Estimated by a model fitted to DFT

Calculations on rhombohedral PtCoO2(01-12) deposited on cubic PdCu3(100) with surrogate r²SCAN+rVV10 yield an ideal work of separation of 2.48 J/m². Calculations on tetragonal Mo5Ge3(101) deposited on hexagonal Mg(0001) with surrogate r²SCAN+rVV10 yield an ideal work of separation of 2.19 J/m². Calculations on cubic ScPt3(110) deposited on orthorhombic V2MoO8(010) with surrogate r²SCAN+rVV10 (remark: this method failed a lab check: work of separation) yield an ideal work of separation of 2.47 J/m². Calculations on cubic ThN(110) deposited on cubic Bi4Ge3O12(110) with surrogate r²SCAN+rVV10 (remark: this method failed a lab check: work of separation) yield an ideal work of separation of 3.28 J/m². With surrogate r²SCAN+rVV10, we obtain for hexagonal AlTi4N3(0001) deposited on cubic CuI(110) (remark: this method failed a lab check: work of separation) an ideal work of separation of 2.03 J/m². With surrogate r²SCAN+rVV10, we obtain for tetragonal Pd4S(100) deposited on cubic Rh2P(110) an ideal work of separation of 3.13 J/m². With surrogate r²SCAN+rVV10, we obtain for Pm-3m Ba3SnO(110) on P4/mbm Nb3B2(110) an ideal work of separation of 1.47 J/m². Calculations on tetragonal NiF2(110) deposited on TiO2(110) (P42/mnm) with surrogate r²SCAN+rVV10 yield an ideal work of separation of 1.87 J/m².